Learned estimates of DFT results for materials that may not exist (not calculations):

When amorphous Zr18As9Se73 is calculated with ML-r2SCAN+rVV10 (remark: a learned potential made the glass), the elastic modulus is 22.2 GPa.